Q: What does ML-r2SCAN with HSE06 band edges give for the V_{Se} defect in orthorhombic barium bismuth aluminum selenide (Ba2BiAlSe5) (Pnma, orthorhombic) (remark: further charges may be stable)?
A: The charge-state transition level (0/−1) referenced to the VBM is 2.35 eV.